# Machine-learning estimates for possibly hypothetical materials (not calculations)

ML-r²SCAN gives an orthorhombic YbInSb3ClO7(001) slab [P2_12_12, #18] an IP of 6.10 eV.